Estimates from a network trained on simulations for known or invented materials

## Sr6Pr2Ga12O27 (I4_1/a)
ML-DFT (r2SCAN) results
CBM effective mass: 0.39 m_e

## Bi4SiSe7 (P-3m1), vacant silicon site
ML-DD-RSH-CAM results
remark: further charges may be stable
E(0/-1) - E_VBM: 0.15 eV

## La3Y2Mg3 (Immm)
ML-DFT (r2SCAN) results
Drude plasma frequency: 2.41 eV

## SrPdSn2 (Cmcm), (100) surface
an ML model of the study of adsorption in HSE06+D4 (starting from r2SCAN's structures) results
ΔE_H* (HSE06+D4): -0.16 eV